# Output of a DFT surrogate for real and hypothetical materials (not simulated directly)

When the rhodium germanide Rh5Ge2 [P4/mmm, #123] is calculated with ML-r2SCAN meta-GGA, the transverse sound velocity is 2.80 km/s.